Calculated results with some random noise added

[approximate HSE06 hybrid DFT] cubic Sc2O3, F-H pair (F_O–H_i): (-/2-) defect level above the top of the valence band = 5.54 eV
[approximate HSE06 hybrid DFT] cuprite Cu2O, Mg-Zn pair (Mg_Cu–Zn_Cu) (remark: the host may rearrange around Mg_Cu–Zn_Cu(0); the host may rearrange around Mg_Cu–Zn_Cu(-1); at or just beyond a band edge in HSE06): acceptor ionization energy (0/-) = 2.31 eV
[approximate HSE06 hybrid DFT] α-Al2O3 (space group R-3c), Ge on Al's site next to Ge on Al's site: (2+/0) defect level above the top of the valence band = 5.27 eV
[approximate HSE06 hybrid DFT] wurtzite AlN (space group P63mc), Ge on Al's site next to interstitial N: (2+/+) defect level above the top of the valence band = 0.83 eV
[approximate HSE06 hybrid DFT] wurtzite ZnO (space group P63mc), S on O's site next to a vacancy of Zn (remark: S_O–v_Zn can rearrange into a lower defect): (+/0) defect level above the top of the valence band = 1.33 eV
[approximate HSE06 hybrid DFT] zinc-blende CdTe (space group F-43m), Te vacancy: (2+/0) defect level above the top of the valence band = 0.65 eV
[approximate HSE06 hybrid DFT] diamond cubic Si (space group Fd-3m), N-Ni pair (N_Si–Ni_i) (remark: the host may rearrange around N_Si–Ni_i(0); the host may rearrange around N_Si–Ni_i(-1)): acceptor ionization energy (0/-) = 0.38 eV
[approximate HSE06 hybrid DFT] monoclinic HfO2 (space group P21/c), Mg on Hf's site (remark: the host may rearrange around Mg_Hf(+1)): (+/0) defect level above the top of the valence band = 0.6 eV
[approximate HSE06 hybrid DFT] cubic Y2O3 (space group Ia-3), Al-vacancy pair (Al_Y–Va_O): (2+/+) defect level above the top of the valence band = 3.36 eV
[approximate HSE06 hybrid DFT] monoclinic ZrO2 (space group P21/c), Sr-F pair (Sr_Zr–F_i) (remark: Sr_Zr–F_i(0) can rearrange into a lower defect; the host may rearrange around Sr_Zr–F_i(0); Sr_Zr–F_i(-1) can rearrange into a lower defect; the host may rearrange around Sr_Zr–F_i(-1); Sr_Zr–F_i can rearrange into a lower defect): acceptor ionization energy (0/-) = 0.81 eV
[approximate HSE06 hybrid DFT] β-Ga2O3, F-Li pair (F_O–Li_Ga): acceptor ionization energy (0/-) = 1.04 eV
[approximate HSE06 hybrid DFT] diamond-cubic Ge (space group Fd-3m), Al-In pair (Al_Ge–In_Ge): (-/2-) defect level above the top of the valence band = 0.2 eV
[approximate HSE06 hybrid DFT] fluorite CaF2, substitutional La impurity at the Ca site (La_Ca) (remark: the host may rearrange around La_Ca(-1); the host may rearrange around La_Ca(-2); some electrons of La_Ca(-2) may be the host's own; a lower state of La_Ca(-2) may be missing): (-/2-) defect level above the top of the valence band = 9.47 eV
[approximate HSE06 hybrid DFT] HfZrO4 (space group Pc), F on O's site next to W on Hf's site, an ordered alloy: (2+/+) defect level above the top of the valence band = 2.51 eV
[approximate HSE06 hybrid DFT] alpha-quartz SiO2 (space group P3221), C on Si's site next to Zr on Si's site: (+/0) defect level above the top of the valence band = 0.86 eV
[approximate HSE06 hybrid DFT] C (space group Fd-3m), O-S pair (O_C–S_C) (remark: O_C–S_C(0) has rearranged away from the named sites; O_C–S_C(-1) has rearranged away from the named sites): acceptor ionization energy (0/-) = 4 eV
[approximate HSE06 hybrid DFT] zinc blende ZnTe, tellurium–zinc divacancy (Va_Te–Va_Zn): (0/2-) defect level above the top of the valence band = 1.55 eV
[approximate HSE06 hybrid DFT] 4H-SiC (space group P63mc), P on Si's site next to interstitial N: (+/0) defect level above the top of the valence band = 1.53 eV
[approximate HSE06 hybrid DFT] bixbyite In2O3 (space group Ia-3), Sn-vacancy pair (Sn_In–Va_In) (remark: the host may rearrange around Sn_In–v_In(+1)): (+/2-) defect level above the top of the valence band = 1.99 eV
[approximate HSE06 hybrid DFT] anatase TiO2 (space group I41/amd), vacancy of O next to a vacancy of Ti (remark: the host may rearrange around v_O–v_Ti(+1)): (+/2-) defect level above the top of the valence band = 1.54 eV
[approximate HSE06 hybrid DFT] β-Si3N4, Al-O pair (Al_Si–O_N) (remark: the host may rearrange around Al_Si–O_N(-2)): (0/2-) defect level above the top of the valence band = 4.16 eV
[approximate HSE06 hybrid DFT] rutile SnO2 (space group P42/mnm), Al on Sn's site next to N on O's site (remark: Al_Sn–N_O(+3) has rearranged away from the named sites): (3+/-) defect level above the top of the valence band = 1.94 eV
[approximate HSE06 hybrid DFT] 2H-MoS2, C-vacancy pair (C_S–Va_Mo) (remark: C_S–v_Mo(-2) can rearrange into a lower defect; C_S–v_Mo can rearrange into a lower defect): (-/2-) defect level above the top of the valence band = 1.3 eV
[approximate HSE06 hybrid DFT] cubic GaAs, As-C pair (As_Ga–C_As): acceptor ionization energy (0/-) = 0.97 eV
[approximate HSE06 hybrid DFT] wurtzite GaN (space group P63mc), F-Mn pair (F_N–Mn_Ga): (+/-) defect level above the top of the valence band = 3.33 eV
[approximate HSE06 hybrid DFT] ZrSiO4 (space group I41/amd), P-H pair (P_Si–H_i): (2+/0) defect level above the top of the valence band = 4.51 eV
[approximate HSE06 hybrid DFT] HfSiO4 (space group I41/amd), Si-H pair (Si_Hf–H_i): (+/-) defect level above the top of the valence band = 3.97 eV
[approximate HSE06 hybrid DFT] MgO (space group Fm-3m), Ti on Mg's site next to interstitial H: acceptor ionization energy (0/-) = 5.62 eV